Calculated results with some random noise added

formula, symmetry, system, functional, remark, result
SiC, P63mc, "Ni migration by the interstitial mechanism, 4H, charge 0", approximate r²SCAN, -, migration barrier in the (0 0 1) plane 2.33 eV
Al2O3, C2/m, "S migration by the vacancy mechanism, θ-phase, on O's site, paired with a vacancy of O, charge 0", approximate r²SCAN, At the highest saddle the closed shell isn't the lowest electronic state, energy barrier for migration along [0 1 0] 4.34 eV